{"formula": "Y5As3", "sg": "P63/mcm", "case": "neutral As vacancy, As-rich", "xc": "ML-r²SCAN+rVV10", "formation energy [eV]": 4.48}
{"formula": "Ca3Fe(BO3)3", "sg": "R-3", "case": "neutral Fe vacancy, Fe-rich", "xc": "ML-r²SCAN", "formation energy [eV]": 8.33}
{"formula": "orthorhombic CaSeIn", "sg": "Pnma", "case": "neutral missing calcium atom, Ca-rich", "xc": "ML-r²SCAN", "formation energy [eV]": 2.82}
{"formula": "SrZnOS", "sg": "Cmcm", "case": "neutral O vacancy, O-rich", "xc": "ML-r²SCAN+rVV10", "formation energy [eV]": 4.91}
{"formula": "tetragonal SbBO4", "sg": "I4_1/amd", "case": "neutral missing boron atom, B-rich", "xc": "ML-r²SCAN", "formation energy [eV]": 10.61}
{"formula": "trigonal Cu3Tb4S8", "sg": "P-3m1", "case": "neutral missing sulfur atom, S-rich", "xc": "ML-r²SCAN+rVV10", "formation energy [eV]": 2.03}
{"formula": "monoclinic Ni5S4(PS4)2", "sg": "C2", "case": "neutral missing phosphorus atom, P-rich", "xc": "ML-r²SCAN+U", "formation energy [eV]": 2.73}
{"formula": "orthorhombic La3F4", "sg": "Fdd2", "case": "neutral missing lanthanum atom, La-rich", "xc": "ML-r²SCAN+rVV10", "formation energy [eV]": 1.82}